Surrogate-model predictions

We ran ML-estimated HSE06 on In substituting for W immediately neighbouring Mo on the W sublattice in 2H-WS2 and found that its binding energy of the -2 complex is -0.16 eV. When a nearest-neighbor pair of an O vacancy and Ag on the In site in InGaZnO4 (P2/m) (an ordered alloy) is calculated with surrogate HSE06, the binding energy associated with Ag_In(0) + v_O(+2) → Ag_In–v_O(+2) is 0.6 eV. We ran estimated HSE06 on a complex of a single Cl interstitial and the Na-on-Zn substitution at nearest-neighbour separation in wurtzite ZnO (P63mc) and found that its binding energy (positive if they attract) (Fermi level at the valence band's top) is 0.92 eV. We ran ML-HSE06 on the N-on-As substitution in the first coordination shell of the In-on-B substitution in c-BAs and found that its binding energy (positive if they attract) (In_B(0) + N_As(-1) → In_B–N_As(-1)) is 1.09 eV. We ran estimated HSE06 on a K_i interstitial beside a Sr_La substitution in rhombohedral LaAlO3 and found that its binding energy evaluated at mid-gap is 0.28 eV. When a nearest-neighbor pair of a Sc_Al substitution and As in place of one N atom in w-AlN is calculated with ML-estimated HSE06, the binding energy when E_F lies at the valence band's top is 0.66 eV. When Si at a site normally held by Sr in the first coordination shell of the C_O substitutional defect in tetragonal SrTiO3 (I4/mcm) is calculated with ML-predicted HSE06, the binding energy in the neutral charge state is 2.02 eV. We ran ML-predicted DFT-HSE06 on a substitutional vanadium impurity paired with interstitial vanadium in diamond (carbon) and found that its binding energy for neutral defects (isolated defects minus complex) is 3.21 eV. We ran surrogate HSE06 on W at a site normally held by Hf and a single C atom replacing O on neighbouring sites in HfO2 (Pca21) and found that its energy released by the reaction C_O(-2) + W_Hf(0) → C_O–W_Hf(-2) is 0.78 eV. When the Li_i-Li_i complex in alpha-Ge is calculated with estimated HSE06, the binding energy (positive if they attract) (Li_i(+1) + Li_i(+1) + 2 e⁻ → Li_i–Li_i(0)) is 0 eV. We ran surrogate HSE06 on fluorine at an antimony site next to substitutional silicon on the antimony sublattice in zinc-blende GaSb and found that its binding energy (positive if they attract) (Fermi level at the conduction band's bottom) is -0.09 eV. We ran ML-predicted HSE06 on substitutional Li on the In site and the Cu interstitial side by side in zinc-blende InP (F-43m) and found that its binding energy (positive if they attract) (Fermi level at the valence band's top) is 0.67 eV.